# Approximate values from a learned model for known or invented materials (not calculations)

formula, space group, system, theory, remark, result
amorphous SiAsTe (atomic ratio Si:As:Te = 33:22:45), -, -, ML-r²SCAN+D3, a learned potential made the glass, formation energy E_f 0.04 eV atom⁻¹
amorphous Co84B9P7, -, -, ML-r2SCAN, a learned potential made the glass, mass density (ρ) 8.39 g/cm3
crystalline OsW on amorphous ZrO2 with 7 O/nm² between them, -, -, ML-r2SCAN, a learned potential made the glass, unrelaxed work of separation 2.46 J/m²
ordered BeTe₀.₆Se₀.₄, "I-4m2, no. 119", "neutral V_Se defect, selenium chemical potential at its upper limit", ML-r2SCAN, -, defect formation energy 5.14 eV
magnesium metasilicate, "R-3, no. 148", "N_O defect, Δμ at the growth limit of lowest defect ΔHf", ML-r²SCAN with HSE06 band edges, further charges may be stable, defect formation energy with EF halfway between the VBM and CBM 1.95 eV
(001)-oriented H₄Ni₃O₅ surface, "C2/c, no. 15", -, ML-r2SCAN, -, E_vac − E_VBM 3.07 eV
α-NdB₃O₆ (10-1) covered by cubic ZrN (100), -, -, ML-r²SCAN+rVV10, this method failed a lab check, ideal work of separation (W_sep) 0.82 J/m²
Rb₂AuAsS₄, "P2₁/m, no. 11", -, ML-r2SCAN, without LO-TO splitting, highest phonon wavenumber at q = 0 (without LO–TO splitting) 454 cm^-1
(30-31)-oriented YSc₇B₁₆ surface, "P6/mmm, no. 191", -, ML-RPBE, -, DFT-RPBE OH adsorption energy -1.96 eV
(021)-oriented Zr₅Ge₂Sb₂ surface, "Cmce, no. 64", -, an ML model of the study of adsorption in HSE06 (starting from r²SCAN's structures), -, HSE06-calculated hydrogen adsorption energy ΔE_H -1.19 eV
Ca₂Ag₉SnH₇Rh₈, "R-3m, no. 166", -, ML-r2SCAN, -, formation energy -0.16 eV atom⁻¹
β-(Al₀.₃₇₅Ga₀.₆₂₅)₂O₃/β-(Al₀.₇₅Ga₀.₂₅)₂O₃ on a (010) β-Al₀.₂₅Ga₁.₇₅O₃ substrate, -, -, an ML model of a dielectric-dependent hybrid + SOC, this method failed a lab check, conduction band step from β-Al₀.₇₅Ga₁.₂₅O₃ to β-Al₁.₅Ga₀.₅O₃ 0.71 eV